Rough figures, taken from calculations and perturbed at random

{"compound": "anatase titania", "space_group": "#141", "system": "N–N defect pair (NO–NO)", "method": "approximate HSE06 hybrid DFT", "remark": "a level of N_O–N_O may be missing", "transition level (2+/4+) above E_v [eV]": 2.8}
{"compound": "wurtzite gallium(III) nitride", "system": "As–B defect pair (AsN–BGa)", "method": "approximate HSE06 hybrid DFT", "remark": "As_N–B_Ga(+4) may not be converged", "transition level (2+/4+) above E_v [eV]": 0.1}
{"compound": "ferroelectric orthorhombic hafnium dioxide", "system": "Mg–vacancy defect pair (MgHf–VO)", "method": "approximate HSE06 hybrid DFT", "remark": "the host may rearrange around Mg_Hf–v_O(+2)", "transition level (0/2+) above E_v [eV]": 1.49}
{"compound": "zincblende zinc(II) selenide", "space_group": "#216", "system": "vacancy–vacancy defect pair (VZn–VZn)", "method": "approximate HSE06 hybrid DFT", "remark": "v_Zn–v_Zn can rearrange into a lower defect", "triple acceptor level (3-/2-) above E_v [eV]": 1.6}
{"compound": "diamond-cubic Ge", "space_group": "Fd-3m", "system": "S on Ge's site next to interstitial O", "method": "approximate HSE06 hybrid DFT", "double donor level (+/2+) above E_v [eV]": 0.58}
{"compound": "monoclinic HZO (HfZrO₄)", "space_group": "#7", "system": "missing Zr atom (VZr), ordered alloy structure", "method": "approximate HSE06 hybrid DFT", "remark": "v_Zr can rearrange into a lower defect", "transition level (4-/2-) above E_v [eV]": 1.69}
{"compound": "zircon (ZrSiO₄)", "system": "vacancy–vacancy defect pair (VO–VO)", "method": "approximate HSE06 hybrid DFT", "transition level (2-/0) above E_v [eV]": 5.82}